Predictions of a model fitted to DFT for materials that may not exist (not calculations):

crystal	space group	case	method	remark	result
monoclinic BaAgCoF₆	C2	-	ML-r2SCAN+U	-	formation enthalpy -2.63 eV per atom
InₓAl₁₋ₓAs (x = 0.125)/In₀.₉₃₇₅Ga₀.₀₆₂₅As₀.₂₅P₀.₇₅ heterojunction on a (001) InP substrate	-	-	ML-HSE06 + SOC	this method failed a lab check	hole barrier from the first layer into the second layer -0.04 eV
orthorhombic Ba₂Co(WO₃)₂Cl₂	Pnnm	-	ML-r2SCAN+U and HSE06	-	high-frequency relative permittivity 4.38
amorphous Co₄₅Cr₅Ni₅₀ alloy	-	-	ML-r2SCAN	a learned potential made the glass; the modulus is about 15% above a fully relaxed glass's	elastic modulus (E) 144 GPa
rhombohedral ZnAl₂SnO₆	R3	O vacancy hopping, ion charge: -2, path: the easiest	ML-r2SCAN on a learned potential's paths	-	migration energy 1.35 eV
NiRhSe4	P21/c	-	ML-r2SCAN	without LO-TO splitting	highest-frequency Γ mode without LO–TO splitting 250 cm^-1
MnPdSn	Pnma	(101) surface	ML-RPBE	-	adsorption energy of atomic oxygen at the GGA-RPBE level 0.09 eV
hexagonal Hf(0001) on top of SnSe(111) (Cmcm)	-	-	ML-r2SCAN+rVV10 with HSE06 band edges	this method failed a lab check	n-type Schottky barrier height 0.07 eV
monoclinic Mn₂ZnF₈·6H₂O	C2/c	-	ML-HSE06	-	estimated band gap Eg 4.31 eV
La6TiTl2Mo2C5	Pm-3m	(310) surface	ML-r2SCAN+rVV10	-	surface energy 1.27 J m-2
orthorhombic CuCeSnSeTe₂	Cmcm	(0 1 1) facet, from the bulk band edges	ML-r2SCAN	-	ionization potential 4.78 eV
cubic Li₆ZnCl₈	Fm3̄m	-	ML-r2SCAN	-	static dielectric constant 11.4
orthorhombic BiCuPtSe₃	P2₁2₁2₁	-	ML-r2SCAN	without LO-TO splitting	highest-frequency Γ mode without LO–TO splitting 236 cm^-1
amorphous Ti63Nb25Ge12 oxide	-	-	ML-r2SCAN+rVV10	a learned potential made the glass	formation energy per atom -2.98 eV per atom
tetragonal Pt₅Re₄Cr	P4/mmm	-	ML-r2SCAN	-	formation enthalpy -0.17 eV per atom
orthorhombic ReC₂H	Pmn2₁	-	ML-HSE06	-	estimated band gap Eg 0.06 eV
AuAl₂(111) contact to monolayer PbI₂	-	-	ML-r2SCAN+rVV10 with HSE06 band edges	this method failed a lab check	n-type Schottky barrier height -0.15 eV
monoclinic YAl₇N₈	Cm	Be at the Al position (Be_Al)	an ML model of the study of a defect (r2SCAN, against HSE06's band edges)	further charges may be stable	defect formation energy E_f (EF at midgap, most favorable chemical potentials) 1.08 eV
monoclinic Cs₃ScGe₂O₇	C2/c	(1 0 1̄) facet, from the bulk band edges	ML-HSE06	-	ionization potential 5.43 eV
trigonal LiMn₂Pd₃	P31m	-	ML-r2SCAN+rVV10	-	estimated band gap Eg 0.00 eV
a-Ge₂₅S₂₀Si₉Te₄₆	-	-	an ML model of a learned potential	-	dens. 4.35 g/cc
rhombohedral SrGe₂Si₂O₇	R3̄	(0001) facet	ML-r2SCAN	-	ionization potential 4.86 eV
tetragonal ZrRuO₄	I4₁/amd	-	ML-r2SCAN, quasi-harmonic to first order	-	r²SCAN orientation-averaged coefficient of linear thermal expansion at 300 K 4.7 ×10⁻⁶ K⁻¹
P63/mmc Ta2GaC(0001) on P63/mmc InSe(0001)	-	-	ML-r2SCAN+rVV10	this method failed a lab check	ideal work of separation 2.03 J m-2